1. Ca5Ru6Sn in Immm: ML-r²SCAN interband ε2 (5 eV) 5.81
2. C15H12ClF2N3O3 in P-1: ML-r²SCAN+rVV10 cohesive energy 5.01 eV/atom
3. Ag2CdGeTe2S2 in C2: ML-r²SCAN+rVV10 Debye temperature 182 K
4. GdScRe2Ag8 in Pmmm: ML-r²SCAN largest spin moment within a sphere 7.03 μB
5. C18H14F4I2N2O2 in P-1: ML-r²SCAN+rVV10 elastic constant (C33) 23 GPa
6. BiCuO2 in C2/m: ML-r²SCAN gap slope with pressure -17 meV/GPa
7. TmMoO4I in P-1: ML-r²SCAN electron polaron binding 156 meV
8. amorphous Si0.65Ca0.24Ti0.11O1.76: ML-r²SCAN+rVV10 (remark: a learned potential made the glass) mean bond length 1.904 Å
9. Pd8MnIn2 in C2/m: ML-r²SCAN interband ε2 (1 eV) 36.2
10. Li3Mg3Pb2N2 in Imm2: ML-r²SCAN vibrational free energy (200 K) 31.8 meV/atom
11. IrNi12Ge3 in Im-3m: ML-r²SCAN size of the spin polarisation at Fermi level 49.4 %
12. Y2ZrO5 in Cmcm: ML-r²SCAN electron polaron binding 166 meV